ML-DFT-r2SCAN predicts that Nb<sub>6</sub>SbRu<sub>5</sub> [No. 71] has an absorption cross section per particle volume (C<sub>abs</sub>/V) for a small sphere immersed in water, 700 to 1350 nm of 3.4 μm²/μm³.

ML-DFT-r2SCAN gives Sr<sub>16</sub>Al<sub>3</sub>Ga<sub>6</sub>Sn<sub>2</sub> [No. 38] an absorption cross section per particle volume (C<sub>abs</sub>/V) for a small sphere immersed in water, 700 to 1350 nm of 5.7 μm²/μm³.

ML-r2SCAN+rVV10 gives Sr3Sc3CoNiIr [Pmn21] an absorption cross section per particle volume (C<sub>abs</sub>/V) for a small sphere immersed in water, 700 to 1350 nm of 6.6 μm²/μm³.

ML-DFT-r2SCAN predicts that ScMg11Zn [C2/m] has an absorption cross section per particle volume (C<sub>abs</sub>/V) for a small sphere immersed in water, 700 to 1350 nm of 2.4 μm²/μm³.

ML-DFT-r2SCAN predicts that Zr4PdZn3 [Cmm2] has an absorption cross section per particle volume (C<sub>abs</sub>/V) for a small sphere immersed in water, 700 to 1350 nm of 5.3 μm²/μm³.

ML-DFT-r2SCAN predicts that Zr<sub>5</sub>Fe<sub>2</sub>Ir<sub>2</sub>Au [No. 123] has an absorption cross section per particle volume (C<sub>abs</sub>/V) for a small sphere immersed in water, 700 to 1350 nm of 5.2 μm²/μm³.

ML-DFT-r2SCAN gives La<sub>8</sub>InIr<sub>2</sub> [No. 12] an absorption cross section per particle volume (C<sub>abs</sub>/V) for a small sphere immersed in water, 700 to 1350 nm of 4.5 μm²/μm³.

ML-DFT-r2SCAN gives Ca8Pt [Fm-3m] an absorption cross section per particle volume (C<sub>abs</sub>/V) for a small sphere immersed in water, 700 to 1350 nm of 5.9 μm²/μm³.

ML-DFT-r2SCAN gives AlCo<sub>2</sub> [No. 227] an absorption cross section per particle volume (C<sub>abs</sub>/V) for a small sphere immersed in water, 700 to 1350 nm of 4.3 μm²/μm³.

ML-DFT-r2SCAN predicts that GeVS<sub>2</sub> [No. 194] has an absorption cross section per particle volume (C<sub>abs</sub>/V) for a small sphere immersed in water, 700 to 1350 nm of 6.0 μm²/μm³.

ML-DFT-r2SCAN gives NbCrMnAg [No. 216] an absorption cross section per particle volume (C<sub>abs</sub>/V) for a small sphere immersed in water, 700 to 1350 nm of 3.9 μm²/μm³.

ML-DFT-r2SCAN predicts that Ag<sub>5</sub>Se<sub>2</sub>S<sub>2</sub> [No. 12] has an absorption cross section per particle volume (C<sub>abs</sub>/V) for a small sphere immersed in water, 700 to 1350 nm of 13 μm²/μm³.

ML-DFT-r2SCAN gives Ba<sub>3</sub>Cd<sub>2</sub>Al<sub>3</sub> [No. 189] an absorption cross section per particle volume (C<sub>abs</sub>/V) for a small sphere immersed in water, 700 to 1350 nm of 6.5 μm²/μm³.

ML-DFT-r2SCAN predicts that HfRh5Si [P4/mmm] has an absorption cross section per particle volume (C<sub>abs</sub>/V) for a small sphere immersed in water, 700 to 1350 nm of 4.6 μm²/μm³.

ML-DFT-r2SCAN gives LaYRh2Si4 [Immm] an absorption cross section per particle volume (C<sub>abs</sub>/V) for a small sphere immersed in water, 700 to 1350 nm of 6.9 μm²/μm³.

ML-DFT-r2SCAN predicts that MgPdIr<sub>2</sub> [No. 166] has an absorption cross section per particle volume (C<sub>abs</sub>/V) for a small sphere immersed in water, 700 to 1350 nm of 2.8 μm²/μm³.

ML-DFT-r2SCAN predicts that Sc<sub>2</sub>Nb<sub>3</sub>Pb<sub>3</sub> [No. 38] has an absorption cross section per particle volume (C<sub>abs</sub>/V) for a small sphere immersed in water, 700 to 1350 nm of 4.5 μm²/μm³.

ML-DFT-r2SCAN predicts that Y4RuZn [F-43m] has an absorption cross section per particle volume (C<sub>abs</sub>/V) for a small sphere immersed in water, 700 to 1350 nm of 5.2 μm²/μm³.

ML-DFT-r2SCAN predicts that Y<sub>2</sub>NbAl [No. 147] has an absorption cross section per particle volume (C<sub>abs</sub>/V) for a small sphere immersed in water, 700 to 1350 nm of 4.8 μm²/μm³.

ML-DFT-r2SCAN gives Mg3Pd5 [Amm2] an absorption cross section per particle volume (C<sub>abs</sub>/V) for a small sphere immersed in water, 700 to 1350 nm of 5.2 μm²/μm³.

ML-DFT-r2SCAN gives Ce<sub>4</sub>Co<sub>3</sub>NiSn<sub>4</sub> [No. 38] an absorption cross section per particle volume (C<sub>abs</sub>/V) for a small sphere immersed in water, 700 to 1350 nm of 4.7 μm²/μm³.

ML-DFT-r2SCAN gives LaCu3 [Pmmn] an absorption cross section per particle volume (C<sub>abs</sub>/V) for a small sphere immersed in water, 700 to 1350 nm of 4.4 μm²/μm³.

ML-r2SCAN+rVV10 gives Ce<sub>6</sub>Zr<sub>6</sub>Co<sub>3</sub>Sb<sub>20</sub> [No. 119] an absorption cross section per particle volume (C<sub>abs</sub>/V) for a small sphere immersed in water, 700 to 1350 nm of 5.0 μm²/μm³.

ML-DFT-r2SCAN gives V<sub>6</sub>OsSb [No. 200] an absorption cross section per particle volume (C<sub>abs</sub>/V) for a small sphere immersed in water, 700 to 1350 nm of 2.8 μm²/μm³.

ML-DFT-r2SCAN gives Ba<sub>2</sub>Au<sub>6</sub>PtSi [No. 166] an absorption cross section per particle volume (C<sub>abs</sub>/V) for a small sphere immersed in water, 700 to 1350 nm of 7.8 μm²/μm³.

ML-DFT-r2SCAN gives La<sub>2</sub>Pt<sub>4</sub>PdSi<sub>3</sub> [No. 115] an absorption cross section per particle volume (C<sub>abs</sub>/V) for a small sphere immersed in water, 700 to 1350 nm of 7.3 μm²/μm³.

ML-DFT-r2SCAN gives TlAgS<sub>2</sub> [No. 122] an absorption cross section per particle volume (C<sub>abs</sub>/V) for a small sphere immersed in water, 700 to 1350 nm of 4.4 μm²/μm³.

ML-r2SCAN+rVV10 gives CaMgBi2 [P4/nmm] an absorption cross section per particle volume (C<sub>abs</sub>/V) for a small sphere immersed in water, 700 to 1350 nm of 13 μm²/μm³.

ML-DFT-r2SCAN gives Sr<sub>2</sub>MgGa<sub>3</sub>Ba<sub>4</sub> [No. 115] an absorption cross section per particle volume (C<sub>abs</sub>/V) for a small sphere immersed in water, 700 to 1350 nm of 7.7 μm²/μm³.

ML-DFT-r2SCAN predicts that Co<sub>6</sub>GaTa [No. 25] has an absorption cross section per particle volume (C<sub>abs</sub>/V) for a small sphere immersed in water, 700 to 1350 nm of 3.9 μm²/μm³.

ML-DFT-r2SCAN gives WCr<sub>3</sub>Ni<sub>12</sub> [No. 123] an absorption cross section per particle volume (C<sub>abs</sub>/V) for a small sphere immersed in water, 700 to 1350 nm of 3.2 μm²/μm³.

ML-DFT-r2SCAN predicts that MgPt<sub>2</sub>Zn<sub>3</sub>Ge<sub>2</sub> [No. 156] has an absorption cross section per particle volume (C<sub>abs</sub>/V) for a small sphere immersed in water, 700 to 1350 nm of 5.3 μm²/μm³.